Surrogate-model predictions (not simulated directly):

Calculations on the (1-10) surface of CoSb(PO4)2 in P-1 with ML-r2SCAN+U+rVV10 yield a VBM depth below vacuum of 7.24 eV.
With ML-r2SCAN meta-GGA, we obtain for a (01-12) slab of Mo3Te5 in R-3m, #166 a surface energy per unit area of 0.31 J/m².
Calculations on HBiAs4O12 in C2/m, #12 with ML-r2SCAN+rVV10 yield a formation energy per atom of -1.35 eV/atom.
With ML-r2SCAN+rVV10, we obtain for FeNi3(100) on Co2Al9(001) (remark: this method failed a lab check) a work of separation of 4.71 J/m².
Calculations on a MgSe1−xTex (x = 0.0625)/In0.25Ga0.75As0.6875P0.3125 heterostructure on a (001) GaAs substrate with ML-HSE06+SOC (remark: this method failed a lab check) yield a conduction band offset (second layer relative to the first layer) of -0.46 eV.
With ML-r2SCAN+rVV10, we obtain for In(101) on BaSiN2(010) (remark: this method failed a lab check) a work of separation of 0.60 J/m².
With ML-r2SCAN+rVV10, we obtain for ZnAl2O4(100) on CoAsS(010) (remark: this method failed a lab check) a work of separation of 1.80 J/m².
With ML-r2SCAN+rVV10, we obtain for a Bi(01-12) contact to 1L-antimonene a work of separation without relaxation of 0.34 J/m².
With ML-DFT (PBEsol), we obtain for La2ZnN2 in I4/mmm a predicted E_g of 0.00 eV.
With ML-HSE06 hybrid DFT, we obtain for a (100) slab of Ca2WO5 in Cmcm, #63 (from the bulk band edges) a VBM depth below vacuum of 6.40 eV.
Calculations on Ba2CrNbO6 in Fm-3m, #225 with ML-r2SCAN+U (remark: without LO-TO splitting) yield an ω_max(Γ) of 774 cm⁻¹.
Calculations on BaMg3Cd2F12 in R3m with ML-r2SCAN meta-GGA (remark: without LO-TO splitting) yield an ω_max(Γ) of 527 cm⁻¹.
With ML-HSE06 hybrid DFT, we obtain for a (101) slab of TlCoW3O9 in C2/m, #12 (from the bulk band edges) a VBM depth below vacuum of 6.70 eV.
With ML-r2SCAN meta-GGA, we obtain for the (101) surface of Sr2IrS5 in Pnma an adsorption energy of OH calculated with the r²SCAN functional of 0.03 eV.
Calculations on a (01-18) slab of HfScCu4In2 in R-3m, #166 with ML-r2SCAN meta-GGA yield a surface energy per unit area of 1.48 J/m².
Calculations on a-SiO2/(Dy,Te)O_x/a-HfO2 (Dy:Te = 75:25 in the interlayer) with ML-r2SCAN meta-GGA (remark: a learned potential made the glass; this method failed a lab check; the HfO2 is largely crystalline) yield a V_th shift of -0.418 V.
With ML-r2SCAN+rVV10 with HSE06 band edges, we obtain for the BaI2(001)/MgRh2O4(111) heterojunction a valence band offset (film relative to the substrate) of -0.34 eV.
With ML-r2SCAN meta-GGA, we obtain for Nb2Cu2Zr in P4/mbm an unscreened plasma frequency of 3.46 eV.
Calculations on Ti12B13O24N13 in P-6 with ML-r2SCAN meta-GGA yield a r2SCAN high-frequency relative permittivity of 5.63.
Calculations on amorphous 45CaO–40SiO2–15ZrO2 (mol%) with ML-r2SCAN+rVV10 (remark: a learned potential made the glass) yield a density ρ of 3.20 g/cc.
Calculations on Na3Y4AlSiTe8 in P31m, #157 with ML-r2SCAN+rVV10 yield a shear modulus of 19.1 GPa.
Calculations on BaHf0.25Sn0.75O3/La0.5Bi0.5YO3 on LaAl0.25Y0.75O3(001) with an ML model of a dielectric-dependent hybrid+SOC (remark: this method failed a lab check) yield a valence band offset (first layer relative to the second layer) of -1.46 eV.
Calculations on a (110) slab of MnPd5 in Cmmm, #65 with ML-r2SCAN meta-GGA yield a surface energy per unit area of 1.81 J/m².
Calculations on a-Ge25Se60S8Te7 with ML-r2SCAN+rVV10 (remark: a learned potential made the glass) yield a formation energy per atom of -0.14 eV/atom.
With ML-r2SCAN+rVV10, we obtain for a-Si0.63Ge0.26Y0.11O1.563N0.254 (remark: a learned potential made the glass) a density ρ of 3.17 g/cc.
With ML-r2SCAN+rVV10, we obtain for a-Si0.82Al0.18O1.015N0.596 (remark: a learned potential made the glass) a Young's modulus of elasticity of 143 GPa.
With ML-r2SCAN meta-GGA, we obtain for amorphous Si59Al41 oxynitride with 29% N (remark: a learned potential made the glass) a formation energy per atom of -2.37 eV/atom.
With ML-r2SCAN with hybrid band edges, we obtain for the InGaAs2/Be0.8Al0.2O1.1 interface (remark: a learned potential made the glass; this method failed a lab check) a conduction band offset (insulator relative to the semiconductor) of 3.88 eV.
Calculations on FrAgBF6 in Pnma, #62 with ML-r2SCAN meta-GGA yield a r2SCAN high-frequency relative permittivity of 2.63.
Calculations on amorphous Sn72Ga23W5 oxide with ML-r2SCAN meta-GGA (remark: a learned potential made the glass) yield an ε_s of 14.1.
With ML-r2SCAN meta-GGA, we obtain for the (110) surface of Ga3Al5 in P4/mmm a S adsorption energy (r2SCAN) of -1.56 eV.
Calculations on a-Sb7Si5Te75Se13 with ML-r2SCAN+D3 (remark: a learned potential made the glass) yield a formation energy per atom of 0.05 eV/atom.